Output of a DFT surrogate for real and hypothetical materials (not calculations).

## Mg2Al2Se5 in bilayer form
ML-r²SCAN+rVV10 results
remark: this method failed a lab check
work of adhesion: 0.239 J m-2